{"formula": "LaAuAl2", "sg": "Cmcm", "xc": "ML-r2SCAN", "plasma frequency [eV]": 3.6}
{"formula": "tetragonal Hf5CoZn4", "sg": "P4/mmm, tetragonal", "xc": "ML-r2SCAN", "plasma frequency [eV]": 2.4}
{"formula": "hexagonal VGa3Fe5Co5", "sg": "P63, hexagonal", "xc": "ML-r2SCAN", "plasma frequency [eV]": 3.4}
{"formula": "monoclinic Ba7Ca5", "sg": "C2/m, monoclinic", "xc": "ML-r2SCAN", "plasma frequency [eV]": 1.3}